# Values estimated by a neural network

When tetragonal Si$_3$C$_2$S$_2$ (space group P4$_2$/nmc, No. 137) is calculated with ML-r2SCAN, quasi-harmonic to first order, the direction-averaged linear expansion coefficient α$_L$(300 K) computed with the r2SCAN functional is 5 10⁻⁶/K.
When a SiO$_2$(101) [I$\bar{4}$2d]/Cu$_2$O(110) junction is calculated with ML-r2SCAN+rVV10 with HSE06 band edges, the VBM of SiO$_2$ relative to Cu$_2$O is -3.8 eV.
We ran an ML model of the study of adsorption in HSE06 (starting from r2SCAN's structures) on the (100) face of triclinic C$_6$H$_2$Cl$_3$NO$_2$ (space group P$\bar{1}$, No. 2) and found that its OH adsorption energy (HSE06) is 1.6 eV.
When the (111) face of cubic SrY$_2$S$_3$N$_2$O$_6$ (space group Ia$\bar{3}$, No. 206) is calculated with ML-r2SCAN, the ionization potential (IP) is 5.7 eV.
When Rh on an O-terminated diamond(111) substrate is calculated with ML-r2SCAN with HSE06 band edges (remark: this method failed a lab check), the electron barrier height is 3.7 eV.
When monoclinic ScAlGeO$_5$ (space group P2$_1$/c, No. 14) is calculated with ML-r2SCAN, quasi-harmonic to first order, the direction-averaged linear expansion coefficient α$_L$(300 K) computed with the r2SCAN functional is 4 10⁻⁶/K.
We ran ML-r2SCAN+rVV10 on tetragonal LiCa$_2$InS$_4$ (space group I$\bar{4}$2m, No. 121) and found that its direction-averaged phonon thermal conductivity of the isotopically pure crystal at 300 K from the Boltzmann transport equation with r2SCAN is 3.1 W/m·K.
When TiAl(101) on Mo$_2$C(101) is calculated with ML-r2SCAN+rVV10 (remark: this method failed a lab check), the W$_{sep}$ is 4.2 J m⁻².
We ran ML-r2SCAN+rVV10 on bilayer VTe2 (remark: this method failed a lab check) and found that its work of separation W$_{sep}$ is 0.36 J m⁻².
We ran ML-r2SCAN on the (100) face of monoclinic Ce$_2$Sc$_3$Sb$_5$ (space group Cm, No. 8) and found that its surface formation energy is 0.7 J m⁻².
When Ru(0001)/1L-MoSSe (Se side down) is calculated with ML-r2SCAN+rVV10, the unrelaxed separation energy per unit area is 1.4 J m⁻².
We ran ML-r2SCAN on the (001) face of tetragonal Sc$_2$CoAgC (space group P4/mmm, No. 123) and found that its work function is 3.8 eV.
We ran ML-r2SCAN+rVV10 on the (100) surface of Ca7ZnTe8 (space group F-43m) (from the bulk band edges) and found that its ionization potential (IP) is 5.7 eV.
When triclinic Si$_7$SnO$_{16}$ (space group P$\bar{1}$, No. 2) is calculated with ML-r2SCAN, the modulus of rigidity (G) is 35 GPa.
We ran ML-r2SCAN with HSE06's shift on amorphous Sb20Ge13Te67 (remark: a learned potential made the glass; this method failed a lab check) and found that its predicted band gap energy by the Tauc method is 0.5 eV.
When the (001) face of tetragonal Hf$_3$TiPo$_2$ (space group P4mm, No. 99) is calculated with ML-r2SCAN, the work function is 3.6 eV.